Machine-learning estimates, not calculations

zincblende GaAs, vacancy-Lu pair (Va_{Ga}–Lu_{Ga})
functional: ML-estimated HSE06
remark: shallow levels aren't counted
(-1/-2) double acceptor level above the valence band: 0.53 eV

MgO (Fm-3m), interstitial Fe next to interstitial N
functional: estimated HSE06
remark: shallow levels aren't counted
(+2/+1) double donor level below the conduction band: 4.25 eV

wurtzite ZnO (P63mc), Sn on Zn's site next to interstitial Cl
functional: ML-estimated HSE06
binding energy of the complex (positive = bound) for Fermi level in the middle of the gap: -1.05 eV

rhombohedral YOF, migration of the S interstitial, neutral
functional: surrogate r2SCAN
migration barrier: 1.09 eV

baddeleyite-type HfO₂, Mn-Na pair (Mnᵢ–Na_{Hf})
functional: ML-estimated HSE06
binding energy of the complex (positive = bound) for (Na_{Hf}-Mnᵢ)⁻³ from Na_{Hf}⁻³ + Mnᵢ⁰: 0.61 eV

4H-SiC (P6₃mc), Ti-Bi pair (Ti_{Si}–Bi_{C})
functional: ML-estimated HSE06
remark: shallow levels aren't counted
(0/-1) acceptor level below the conduction band: 0.48 eV

hexagonal GaN, Sr-Se pair (Sr_{Ga}–Se_{N})
functional: surrogate HSE06
remark: shallow levels aren't counted
(+2/+1) double donor level above the valence band: 0.08 eV

monoclinic Ga₂O₃, Hf-C pair (Hf_{Ga}–C_{Ga})
functional: surrogate HSE06
remark: shallow levels aren't counted
(+3/+2) triple donor level above the valence band: 0.06 eV